{"formula": "In2Ti2O7", "sg": "C2/m, no. 12", "case": "Mg dopant on an In site (Mg_In), in the growth that favours it most", "xc": "ML-r²SCAN with HSE06 band edges", "remark": "further charges may be stable", "formation energy ΔE_f with the Fermi level at the center of the bandgap [eV]": 0.71}
{"formula": "KGaTe2", "sg": "I-42d, no. 122", "case": "Te interstitial (Te_i), in the growth that favours it most", "xc": "ML-r²SCAN+rVV10 with HSE06 band edges", "remark": "further charges may be stable", "formation energy ΔE_f with the Fermi level at the center of the bandgap [eV]": 0.94}
{"formula": "Cu6Zn3Sn3Se4S8", "sg": "Cm, no. 8", "case": "H interstitial defect (H_i), in the growth that favours it most", "xc": "ML-r²SCAN with HSE06 band edges", "remark": "further charges may be stable", "formation energy ΔE_f with the Fermi level at the center of the bandgap [eV]": 1.42}
{"formula": "Cu2ZnSiTe3S", "sg": "Cm, no. 8", "case": "Sb dopant on a Si site (Sb_Si)", "xc": "an ML model of the study of a defect (r²SCAN, against HSE06's band edges)", "remark": "further charges may be stable", "E_f(defect) at E_F = (E_V + E_C)/2 for the most favorable chemical potentials [eV]": 1.15}
{"formula": "Li2SiS3", "sg": "Cmc21, no. 36", "case": "Br dopant on a S site (Br_S)", "xc": "an ML model of the study of a defect (r²SCAN+rVV10, against HSE06's band edges)", "remark": "further charges may be stable", "E_f(defect) at E_F = (E_V + E_C)/2 for the most favorable chemical potentials [eV]": 1.23}
{"formula": "Zn8Se7S", "sg": "F-43m, no. 216", "case": "N dopant on a Se site (N_Se)", "xc": "an ML model of the study of a defect (r²SCAN, against HSE06's band edges)", "remark": "further charges may be stable", "E_f(defect) at E_F = (E_V + E_C)/2 for the most favorable chemical potentials [eV]": 1.60}
{"formula": "AgMg2FeS4", "sg": "I-42m", "case": "Fe vacancy, in the growth that favours it most", "xc": "ML-r²SCAN with HSE06 band edges", "remark": "further charges may be stable", "formation energy ΔE_f with the Fermi level at the center of the bandgap [eV]": 2.48}
{"formula": "MgGe(PO4)2", "sg": "C2/m, no. 12", "case": "P vacancy defect (Vac_P), in the growth that favours it most", "xc": "ML-r²SCAN with HSE06 band edges", "remark": "further charges may be stable", "formation energy ΔE_f with the Fermi level at the center of the bandgap [eV]": 6.85}
{"formula": "K2CdSiTe4", "sg": "Pm", "case": "Cd on K's site, in the growth that favours it most", "xc": "ML-r²SCAN with HSE06 band edges", "remark": "further charges may be stable", "formation energy ΔE_f with the Fermi level at the center of the bandgap [eV]": 0.99}
{"formula": "Mg8Be12Te15O5", "sg": "Ima2, no. 46", "case": "Be interstitial (Be_i), in the growth that favours it most", "xc": "ML-r²SCAN with HSE06 band edges", "remark": "further charges may be stable", "formation energy ΔE_f with the Fermi level at the center of the bandgap [eV]": 2.28}
{"formula": "PtZnBr4", "sg": "I-4, no. 82", "case": "O dopant on a Br site (O_Br)", "xc": "an ML model of the study of a defect (r²SCAN+rVV10, against HSE06's band edges)", "remark": "further charges may be stable", "E_f(defect) at E_F = (E_V + E_C)/2 for the most favorable chemical potentials [eV]": 1.83}
{"formula": "CaLu2Te4", "sg": "P3m1, no. 156", "case": "H interstitial defect (H_i)", "xc": "an ML model of the study of a defect (r²SCAN+rVV10, against HSE06's band edges)", "remark": "further charges may be stable", "E_f(defect) at E_F = (E_V + E_C)/2 for the most favorable chemical potentials [eV]": 1.49}
{"formula": "KLaSe2", "sg": "R-3m, no. 166", "case": "antisite La on the K sublattice (La_K), in the growth that favours it most", "xc": "ML-r²SCAN+rVV10 with HSE06 band edges", "remark": "further charges may be stable", "formation energy ΔE_f with the Fermi level at the center of the bandgap [eV]": -1.42}
{"formula": "Hf7ZrO16", "sg": "P1, no. 1", "case": "Ta dopant on a Zr site (Ta_Zr), in the growth that favours it most", "xc": "ML-r²SCAN with HSE06 band edges", "remark": "further charges may be stable", "formation energy ΔE_f with the Fermi level at the center of the bandgap [eV]": -0.62}
{"formula": "AgMg2AlTe4", "sg": "I-42m, no. 121", "case": "Zr dopant on an Al site (Zr_Al)", "xc": "an ML model of the study of a defect (r²SCAN+rVV10, against HSE06's band edges)", "remark": "further charges may be stable", "E_f(defect) at E_F = (E_V + E_C)/2 for the most favorable chemical potentials [eV]": 1.58}
{"formula": "CsSr4YAs4", "sg": "P21/c, no. 14", "case": "Mg dopant on an As site (Mg_As), in the growth that favours it most", "xc": "ML-r²SCAN+rVV10 with HSE06 band edges", "remark": "further charges may be stable", "formation energy ΔE_f with the Fermi level at the center of the bandgap [eV]": 2.14}
{"formula": "GeS2", "sg": "P21/c", "case": "Al on Ge's site", "xc": "an ML model of the study of a defect (r²SCAN+rVV10, against HSE06's band edges, with one trapped carrier's self-interaction removed)", "remark": "further charges may be stable", "E_f(defect) at E_F = (E_V + E_C)/2 for the most favorable chemical potentials [eV]": 0.35}
{"formula": "BaMgO2", "sg": "Cmcm", "case": "F on O's site, in the growth that favours it most", "xc": "ML-r²SCAN with HSE06 band edges", "remark": "further charges may be stable", "formation energy ΔE_f with the Fermi level at the center of the bandgap [eV]": -0.70}
{"formula": "Bi2Mo3O12", "sg": "Pbcn, no. 60", "case": "O vacancy defect (Vac_O), in the growth that favours it most", "xc": "ML-r²SCAN with HSE06 band edges", "remark": "further charges may be stable", "formation energy ΔE_f with the Fermi level at the center of the bandgap [eV]": 0.41}
{"formula": "Sr2CoTaO6", "sg": "Fm-3m", "case": "In on Ta's site, in the growth that favours it most", "xc": "ML-r²SCAN with HSE06 band edges", "remark": "further charges may be stable", "formation energy ΔE_f with the Fermi level at the center of the bandgap [eV]": 0.83}
{"formula": "CaAlSi4N7", "sg": "Cm", "case": "Cu on Si's site", "xc": "an ML model of the study of a defect (r²SCAN, against HSE06's band edges)", "remark": "further charges may be stable", "E_f(defect) at E_F = (E_V + E_C)/2 for the most favorable chemical potentials [eV]": 3.45}
{"formula": "Ag2HgSnS4", "sg": "I-4, no. 82", "case": "antisite Hg on the Sn sublattice (Hg_Sn), in the growth that favours it most", "xc": "ML-r²SCAN with HSE06 band edges", "remark": "further charges may be stable", "formation energy ΔE_f with the Fermi level at the center of the bandgap [eV]": 1.60}
{"formula": "BaSr2Be6Al3As9", "sg": "P63, no. 173", "case": "antisite Ba on the Sr sublattice (Ba_Sr), in the growth that favours it most", "xc": "ML-r²SCAN with HSE06 band edges", "remark": "further charges may be stable", "formation energy ΔE_f with the Fermi level at the center of the bandgap [eV]": 0.08}
{"formula": "LiMg2TlMoSe5", "sg": "P-1, no. 2", "case": "antisite Mg on the Se sublattice (Mg_Se), in the growth that favours it most", "xc": "ML-r²SCAN+rVV10 with HSE06 band edges", "remark": "further charges may be stable", "formation energy ΔE_f with the Fermi level at the center of the bandgap [eV]": 2.91}